Surrogate-model predictions

Formula & Method & Remark & Result \\
\hline
La(001) on an olivine-type BeAl2O4(101) substrate & ML-r2SCAN+rVV10 & this method failed a lab check: a work of adhesion's change between two substrates & work of separation (WoS) 1.8 J m-2 \\
Re(0001) (P63/mmc)/Lu2Si2O7(110) (C2/m) interface & ML-r2SCAN+rVV10 & this method failed a lab check: work of separation & work of interfacial separation 1.2 J m-2 \\